Approximate values: calculated results with some random noise added.

For the metastable transition level ε(+3/+2) measured down from the CBM of N on O's site next to N on O's site in ZrSiO4 (I41/amd) (remark: the host may rearrange around N_O–N_O(+3)), approximate DFT-HSE06 yields about 4.8 eV.
According to approximate DFT-HSE06, the metastable transition level ε(+2/+1) measured down from the CBM for a Hᵢ-N_C pair in 4H-SiC equals about 1.1 eV.
The approximate DFT-HSE06 prediction for the metastable transition level ε(+3/+2) measured down from the CBM of a Ta_Hf-C_O pair in ferroelectric orthorhombic HfO₂ is 3.3 eV.
Estimated metastable transition level ε(+2/+1) measured down from the CBM for a Sn_Hf-S_O pair in monoclinic HfO₂ (#14) (remark: a level of S_O–Sn_Hf may be missing) (approximate DFT-HSE06): 3.19 eV.
What does approximate DFT-HSE06 give for the metastable transition level ε(+2/+1) measured down from the CBM of a V_O-F_O pair in wurtzite ZnO? about 1.7 eV.
The value we adopt for the approximate DFT-HSE06 metastable transition level ε(-1/-2) measured down from the CBM of Ga on Hf's site in HfZrO4 (Pc, an ordered alloy) is 0.23 eV.
Applied to a P_Si-B_Si pair in alpha-quartz SiO₂ (#154), approximate DFT-HSE06 gives the metastable transition level ε(0/-1) measured down from the CBM as 0.10 eV.
When an Oᵢ-Cl_O pair in alpha-Al₂O₃ (#167) is treated with approximate DFT-HSE06, the metastable transition level ε(0/-1) measured down from the CBM is 4.8 eV.
For N on O's site next to N on O's site in monoclinic ZrO2 (P21/c), approximate DFT-HSE06 gives the metastable transition level ε(+1/0) measured down from the CBM as 2.19 eV.
The metastable transition level ε(+1/0) measured down from the CBM that approximate DFT-HSE06 assigns to a Si_N-Si_N pair in β-Si₃N₄ (#176) is 5.0 eV.
The approximate DFT-HSE06 result for the metastable transition level ε(0/-1) measured down from the CBM of an In_Hf-C_O pair in m-HfO₂ is about 1.91 eV.
We report the approximate DFT-HSE06 metastable transition level ε(0/-1) measured down from the CBM for F on O's site next to Mg on Hf's site in monoclinic HfO2 (P21/c) as about 5.1 eV.
